Formula & Functional & Remark & Elastic modulus [GPa] \\
\hline
amorphous La70Ni20Al10 oxide & ML-r2SCAN+rVV10 & a learned potential made the glass & 82 \\
non-crystalline (In2O3)0.515(GeO2)0.409(SnO2)0.076 & ML-r2SCAN+rVV10 & a learned potential made the glass & 100 \\
a-In61Ge12Sb27 & ML-r2SCAN+rVV10 & a learned potential made the glass & 40.8 \\
non-crystalline Ti27Ta15S58 & ML-r2SCAN+rVV10 & a learned potential made the glass & 83 \\
a-Co42Nb21B37 & ML-r²SCAN & a learned potential made the glass; the modulus is about 15% above a fully relaxed glass's & 229 \\
non-crystalline (Al2O3)0.352(In2O3)0.287(GeO2)0.361 & ML-r2SCAN+rVV10 & a learned potential made the glass & 114 \\
non-crystalline (SnO2)0.582(GeO2)0.36(In2O3)0.058 & ML-r2SCAN+rVV10 & a learned potential made the glass & 104 \\
amorphous Co76Y16Ti8 & ML-r²SCAN & a learned potential made the glass; the modulus is about 15% above a fully relaxed glass's & 103 \\
amorphous Y40Mg47Ta13 & ML-r²SCAN & a learned potential made the glass; the modulus is about 15% above a fully relaxed glass's & 45.6 \\
amorphous As46Se33Ga21 oxide & ML-r2SCAN+rVV10 & a learned potential made the glass & 46.1 \\
amorphous Ni48Fe19Ta17P16 & ML-r²SCAN & a learned potential made the glass; the modulus is about 15% above a fully relaxed glass's & 143 \\
a-Ti59Hf41 & ML-r²SCAN & a learned potential made the glass; the modulus is about 15% above a fully relaxed glass's & 84 \\
amorphous Co34B32Fe34 & ML-r²SCAN & a learned potential made the glass; the modulus is about 15% above a fully relaxed glass's & 209 \\
non-crystalline Si0.84B0.16O1.062N0.572 & ML-r2SCAN+rVV10 & a learned potential made the glass & 111 \\
non-crystalline (In2O3)0.418(SiO2)0.284(SnO2)0.298 & ML-r2SCAN+rVV10 & a learned potential made the glass & 102 \\
non-crystalline Hf0.53Y0.47O0.846N0.613 & ML-r2SCAN+rVV10 & a learned potential made the glass & 130 \\